Surrogate-model predictions

When the As_Al–Li_Al complex in wurtzite aluminum nitride (#186) is calculated with estimated HSE06, the binding energy for As_Al (q = +2) + Li_Al (q = 0) → (As_Al–Li_Al) (q = +2) (> 0 is attractive) is 0.57 eV.
We ran ML-predicted HSE06 on the C_B–Si_B complex in c-boron nitride and found that its binding energy for C_B (q = -1) + Si_B (q = +1) → (C_B–Si_B) (q = 0) (> 0 is attractive) is 1.43 eV.
When the Al_Cu–Ga_Cu complex in copper(I) oxide (#224) is calculated with surrogate HSE06, the binding energy for neutral defects (> 0 is attractive) is 0.06 eV.
We ran ML-estimated HSE06 on the Ge_Al–Ta_Al complex in theta-aluminum oxide (#12) and found that its binding energy for Ge_Al (q = -1) + Ta_Al (q = +1) → (Ge_Al–Ta_Al) (q = 0) (> 0 is attractive) is 1.28 eV.
When Mg on Si's site next to P on Si's site in Si2N2O (Cmc21) is calculated with ML-predicted HSE06, the binding energy for Mg_Si (q = -2) + P_Si (q = +1) → (Mg_Si–P_Si) (q = -1) (> 0 is attractive) is 1.95 eV.
When the Li_Ge–H_i complex in tetragonal germania is calculated with surrogate HSE06, the binding energy for Fermi level in the middle of the gap (> 0 is attractive) is 2.13 eV.
When the Si_Zn–Sn_Zn complex in sphalerite zinc selenide is calculated with surrogate HSE06, the binding energy for neutral defects (> 0 is attractive) is 0.44 eV.
When the V_O–Cr_i complex in rutile tin dioxide (#136) is calculated with ML-estimated HSE06, the binding energy for neutral defects (> 0 is attractive) is 1.13 eV.
We ran ML-predicted HSE06 on the B_Ga–Y_Ga complex in zinc-blende gallium arsenide and found that its binding energy for neutral defects (> 0 is attractive) is 0.18 eV.
When the B_Mg–La_Mg complex in magnesium oxide (#225) is calculated with estimated HSE06, the binding energy for Fermi level at the valence band maximum (> 0 is attractive) is 0.13 eV.
We ran estimated HSE06 on Br on O's site next to Zr on Ga's site in InGaZnO4 (P2/m) (an ordered alloy) and found that its binding energy for Fermi level at the conduction band minimum (> 0 is attractive) is -0.38 eV.
We ran ML-predicted HSE06 on the As_O–B_Y complex in bixbyite yttria and found that its binding energy for As_O (q = 0) + B_Y (q = 0) → (As_O–B_Y) (q = 0) (> 0 is attractive) is 1.9 eV.
We ran surrogate HSE06 on the Sn_Ge–Ge_i complex in diamond-cubic germanium and found that its binding energy for Sn_Ge (q = 0) + Ge_i (q = +2) → (Sn_Ge–Ge_i) (q = +2) (> 0 is attractive) is 0.13 eV.
We ran ML-predicted HSE06 on the Re_Si–Be_i complex in 4H-silicon carbide and found that its binding energy for Re_Si (q = +1) + Be_i (q = 0) → (Re_Si–Be_i) (q = +1) (> 0 is attractive) is 1.6 eV.
When the Mg_Zn–Y_Zn complex in zinc telluride (#216) is calculated with ML-HSE06, the binding energy for Fermi level in the middle of the gap (> 0 is attractive) is 0.07 eV.
We ran ML-HSE06 on I on O's site next to Na on Ti's site in tetragonal SrTiO3 (I4/mcm) and found that its binding energy for I_O (q = +3) + Na_Ti (q = -1) → (I_O–Na_Ti) (q = +2) (> 0 is attractive) is 1.18 eV.
We ran ML-estimated HSE06 on Re on Si's site next to interstitial Li in alpha-quartz SiO2 (P3221) and found that its binding energy for Fermi level in the middle of the gap (> 0 is attractive) is -0.08 eV.
We ran ML-predicted HSE06 on the Y_Ga–K_i complex in zinc-blende gallium phosphide and found that its binding energy for Y_Ga (q = 0) + K_i (q = +1) → (Y_Ga–K_i) (q = +1) (> 0 is attractive) is 0.14 eV.
When substitutional Zn paired with vanadium in an interstitial position in diamond cubic silicon (#227) is calculated with ML-estimated HSE06, the binding energy for Zn_Si (q = -1) + vanadium_i (q = +1) → (Zn_Si–vanadium_i) (q = 0) (> 0 is attractive) is 1.96 eV.
We ran estimated HSE06 on Ge on B's site next to interstitial H in cubic BAs (F-43m) and found that its binding energy for neutral defects (> 0 is attractive) is 1.6 eV.
When the Ag_W–V_Se complex in 2H-tungsten diselenide is calculated with ML-HSE06, the binding energy for Ag_W (q = -2) + V_Se (q = 0) → (Ag_W–V_Se) (q = -2) (> 0 is attractive) is 1.25 eV.
When the Cr_i–Na_i complex in beta-silicon nitride is calculated with surrogate HSE06, the binding energy for Cr_i (q = +1) + Na_i (q = +1) → (Cr_i–Na_i) (q = +2) (> 0 is attractive) is -0.35 eV.
When the Sc_Al–N_i complex in zinc-blende aluminum arsenide (#216) is calculated with ML-estimated HSE06, the binding energy for Sc_Al (q = 0) + N_i (q = 0) → (Sc_Al–N_i) (q = 0) (> 0 is attractive) is 0.34 eV.
We ran ML-HSE06 on the Ge_Mo–Sb_Mo complex in molybdenite (molybdenum disulphide) (#194) and found that its binding energy for Fermi level at the conduction band minimum (> 0 is attractive) is -0.75 eV.